A fitted model's guesses for materials that may not exist (not first-principles results):

NiCo(VO4)2 (P21/m); ML-r2SCAN+U shifted to the HSE06 gap; absorption threshold for vertical transitions at α = 1 μm⁻¹: 1.7 eV
Si(BH3)(N3)2 (P-1); ML-r2SCAN+rVV10 shifted to the HSE06 gap; absorption threshold for vertical transitions at α = 1 μm⁻¹: 6.0 eV
Ag2(SH)(SeH) (Pm); ML-r2SCAN shifted to the HSE06 gap; absorption threshold for vertical transitions at α = 1 μm⁻¹: 2.3 eV
Cs<sub>4</sub>V<sub>2</sub>S<sub>7</sub> (C2/m, monoclinic); ML-r2SCAN+rVV10 shifted to the HSE06 gap; absorption threshold for vertical transitions at α = 1 μm⁻¹: 2.0 eV
SrAlGeH (P-1, triclinic); ML-r2SCAN shifted to the HSE06 gap; absorption threshold for vertical transitions at α = 1 μm⁻¹: 1.7 eV
Y<sub>2</sub>CaPtO<sub>6</sub> (P2<sub>1</sub>/c, monoclinic); ML-r2SCAN shifted to the HSE06 gap; absorption threshold for vertical transitions at α = 1 μm⁻¹: 4.2 eV
Cd<sub>2</sub>CoV<sub>2</sub>O<sub>8</sub> (Cmce, orthorhombic); ML-r2SCAN+U shifted to the HSE06 gap; absorption threshold for vertical transitions at α = 1 μm⁻¹: 3.9 eV
K<sub>2</sub>Tl<sub>3</sub>PuO<sub>6</sub> (C2/m, monoclinic); ML-r2SCAN shifted to the HSE06 gap; absorption threshold for vertical transitions at α = 1 μm⁻¹: 2.6 eV
Tl<sub>3</sub>Fe(OF)<sub>6</sub> (R-3c, rhombohedral); ML-r2SCAN shifted to the HSE06 gap; absorption threshold for vertical transitions at α = 1 μm⁻¹: 2.7 eV
Fr<sub>2</sub>Te<sub>5</sub> (C2/m, monoclinic); ML-r2SCAN+rVV10 shifted to the HSE06 gap; absorption threshold for vertical transitions at α = 1 μm⁻¹: 1.3 eV
Cr<sub>10</sub>H<sub>13</sub>Br<sub>3</sub>O<sub>7</sub> (P2<sub>1</sub>, monoclinic); ML-r2SCAN+rVV10 shifted to the HSE06 gap; absorption threshold for vertical transitions at α = 1 μm⁻¹: 2.5 eV
PdZr2F11 (C2/c); ML-r2SCAN shifted to the HSE06 gap; absorption threshold for vertical transitions at α = 1 μm⁻¹: 3.1 eV
C<sub>34</sub>H<sub>32</sub>O<sub>2</sub>S<sub>2</sub> (P-1, triclinic); ML-r2SCAN+rVV10 shifted to the HSE06 gap; absorption threshold for vertical transitions at α = 1 μm⁻¹: 3.4 eV
AlZn<sub>15</sub>InS<sub>12</sub>O<sub>5</sub> (P-4m2, tetragonal); ML-r2SCAN shifted to the HSE06 gap; absorption threshold for vertical transitions at α = 1 μm⁻¹: 1.9 eV
Ba<sub>2</sub>Zn<sub>3</sub>Si<sub>3</sub>Sn<sub>3</sub>Te<sub>3</sub>O<sub>26</sub> (C2/c, monoclinic); ML-r2SCAN shifted to the HSE06 gap; absorption threshold for vertical transitions at α = 1 μm⁻¹: 4.7 eV
Rb3MnBr5 (I4/mcm); ML-r2SCAN+U+rVV10 shifted to the HSE06 gap; absorption threshold for vertical transitions at α = 1 μm⁻¹: 5.0 eV